Machine-learning estimates for known or invented materials (not calculations):

[ML-r²SCAN] VBeMg6LaH21 in P3m1, trigonal: magnetic moment per atom = 0.042 Bohr magnetons per atom
[ML-r2SCAN+rVV10] ZrCsS2F in P21/m, monoclinic: estimated minimum direct band gap with spin-orbit coupling = 2.10 eV